## Au4 Cu5 Li6 Na2 Ni1 Sn4 (I-42d, #122)
ML-r²SCAN results
colour parameter L*: 77.6

## film of hexagonal YB2 (10-11) on tetragonal TeO2 (100)
ML-r2SCAN+rVV10 results
shortest film–substrate distance: 1.56 Å

## Cs2 F1 Hg1 I3 (Immm, #71)
ML-r2SCAN + spin-orbit coupling results
spin splitting of the conduction band: 0.0 meV

## WC/AlGaN2 (000-1) interface
ML-r2SCAN with HSE06 band edges results
remark: this method failed a lab check
hole barrier height: 2.62 eV

## Ba2 In1 S5 Sc1 (Cmc2_1, #36)
ML-r²SCAN results
highest shear-mode piezoelectric charge coefficient: 8.8 pC/N

## Cr1 Y2 Zn3 (P2/m, #10)
ML-r²SCAN results
ρλ product along the least favorable axis: 35.6 ×10⁻¹⁶ Ω m²

## Hf1 Mg2 Sn2 (I4/mmm, #139)
ML-r²SCAN results
reflectance (λ = 550 nm): 54.3 %

## Ge1 Mn1 (Pnma, #62)
ML-r²SCAN results
ε2 at 2 eV excluding the intraband (Drude) term: 20.4